Please note that all values here are machine-learned estimates of the indicated method's results, not actual calculations or measurements. Some random noise has been added.

Within the surrogate hybrid DFT (HSE06) approximation, the binding energy (positive if they attract) (between neutral defects) for the (N(i) + V(S)) complex in cubic zinc sulphide takes the value 5.5 eV.
The value we adopt for the surrogate hybrid DFT (HSE06) E$_{bind}$ (neutral pair from neutral constituents, positive = bound) of Cd$_{Hf}$–As$_{O}$ in zircon-type HfSiO$_4$ is 3.2 eV.
For the TiN (001)/tungsten carbide-structured TaN (10-10) interface after the addition of 9.5e14 sulfur atoms per square centimetre (remark: not checked against measurements), the surrogate DFT (r2SCAN) film-substrate work of separation (including relaxation, with the impurity remaining on the surface where it is more stable) is about 0.0 J/m².
Turning to a vacancy of Ge next to Re on Ge's site in diamond-cubic Ge (Fd-3m), the surrogate hybrid DFT (HSE06) binding energy (positive if they attract) (between neutral defects) amounts to about 1.9 eV.
In this work, the bulk-to-interface segregation energy for the a-Y₀.₈Sr₀.₂O₁.₄/Si (001) heterointerface hosting sulfur occupying one Si site (remark: an idealized interface; a learned potential made the glass) at the surrogate DFT (r2SCAN) level is -0.3 eV.
Using surrogate hybrid DFT (HSE06), we find that the complex binding energy for neutral defects (energy released on pairing) for Co on Ga's site next to Mo on Ga's site in zinc-blende GaSb (F-43m) is 0.13 eV.
Using surrogate hybrid DFT (HSE06), we find that the association energy (energy released on pairing) for neutral pair from neutral constituents for a defect pair of a vacancy on the Si sublattice and a Ni atom occupying a Si lattice site in zinc blende SiGe (ordered alloy phase) is about 0.37 eV.
The bulk-to-interface segregation energy obtained with surrogate DFT (r2SCAN) for nitrogen on a host lattice site placed at the YIr-on-Si (001) interface (remark: an idealized interface) is -2.20 eV.
Note on a nearest-neighbor F_Ge–B_i pair in zinc-blende Si0.5Ge0.5 (an ordered alloy): association energy (neutral defects, > 0 is attractive) with surrogate hybrid DFT (HSE06) is 4.1 eV.
For substitutional carbon on the Ge site located at the Ge (001)/a-Al₀.₈Y₀.₂O₁.₅ boundary (remark: an idealized interface; a learned potential made the glass), surrogate DFT (r2SCAN) gives the segregation energy per dopant atom as about -0.9 eV.
Modelling the Al_i-Mo_i complex in Ge with surrogate hybrid DFT (HSE06), one finds that the complex binding energy (energy cost of separating the pair) for neutral defects is 1.4 eV.
With surrogate hybrid DFT (HSE06), the Eb (neutral pair from neutral constituents, positive if bound) for P on O's site next to interstitial Ta in Si2N2O (Cmc21) is 5.1 eV.
We report the surrogate DFT (r2SCAN) segregation energy (final minus initial energy as the dopant leaves the semiconductor interior for the best interface site) for the ScP (relaxed from COD 2310238)/Si (001) interface with carbon occupying one Si site (remark: an idealized interface) as about 0.57 eV.
Density functional theory with surrogate DFT (r2SCAN) puts the solute segregation energy (energy with the dopant at its preferred interface site less that with it in the semiconductor) for the LaC₂/Si (001) interface with an extra vanadium atom between lattice sites (remark: an idealized interface) at -1.8 eV.
Applied to the Ti_{Ge}–Cu_{Ge} complex in α-germanium, surrogate hybrid DFT (HSE06) gives the binding energy (positive if they attract) (between neutral defects) as 0.9 eV.
The surrogate DFT (r2SCAN) data give the relaxed work of adhesion for Re-ended ReB₂ (0001) covered first with 5.9e14 silicon atoms per square centimetre and then with Au (111) (remark: not checked against measurements) as about 2.6 J/m².
For reference, the surrogate DFT (r2SCAN) energy of segregation (dopant at the optimal interface site minus dopant in the semiconductor) for silicon at a site normally held by Ge at the Ge (111) face beneath a layer of Ni₂Si (remark: an idealized interface) is -0.3 eV.
Using surrogate hybrid DFT (HSE06), we find that the pairing energy for neutral pair from neutral constituents (energy cost of separating the pair) for a complex of indium replacing germanium and cadmium replacing germanium (In$_\text{Ge}$–Cd$_\text{Ge}$) in rutile germania is -0.6 eV.
